Rough figures, taken from calculations and perturbed at random

HfO2 [Pca21], substitutional Sc impurity at the Hf site next to a substitutional Sc impurity at the Hf site (ScHf–ScHf) | approximate HSE (remark: the host may rearrange around Sc_Hf–Sc_Hf(+1); the host may rearrange around Sc_Hf(+1)) | complex binding energy (Sc_Hf^{0} + Sc_Hf^{+} → (Sc_Hf-Sc_Hf)^{+}, positive if bound) 0.81 eV
ordered Hf0.5Zr0.5O2 [Pc], substitutional Al impurity at the Zr site next to a substitutional La impurity at the Hf site (AlZr–LaHf), modeled as an ordered alloy | approximate HSE (remark: the host may rearrange around Al_Zr–La_Hf(0)) | complex binding energy (neutral defects, positive if bound) 1.35 eV